These calculated values have been blurred a little, so none is exact

approximate HSE06 run on BN, As_N bound to a nearest-neighbour N vacancy in charge state +1, zinc-blende finished: activation energy for migration (in all three dimensions) = 6.53 eV
approximate HSE06 run on monoclinic HfO2 [P21/c], Zr substituting for Hf next to a Zr_Hf substitution finished: energy gain upon Zr_Hf(-1) + Zr_Hf(0) → Zr_Hf–Zr_Hf(-1) = 0.22 eV